triclinic C8H7Cl2N3S in P-1 by ML-r2SCAN+rVV10 shifted to the HSE06 gap -> linear absorption coefficient (direct transitions, 589 nm) 0.0 per μm
orthorhombic Mg2Mn2CoF11 in I222 by ML-r2SCAN+U shifted to the HSE06 gap -> linear absorption coefficient (direct transitions, 589 nm) 0.0 per μm
trigonal Na2GaHgC2F12 in P3 by ML-r2SCAN shifted to the HSE06 gap -> linear absorption coefficient (direct transitions, 589 nm) 0.0 per μm
C14H20O5 in P21 by ML-r2SCAN+rVV10 shifted to the HSE06 gap -> linear absorption coefficient (direct transitions, 589 nm) 0.0 per μm